These calculated values have been blurred a little, so none is exact

Within approximate DFT-HSE06, oxygen-site sulfur next to a vacancy on the hafnium sublattice in baddeleyite-type HfO2 (remark: S_O–v_Hf can rearrange into a lower defect; v_Hf(-4) may not be converged) is found to have a binding energy (positive if they attract) (S_O(0) + v_Hf(-4) → S_O–v_Hf(-4)) of 1.53 eV.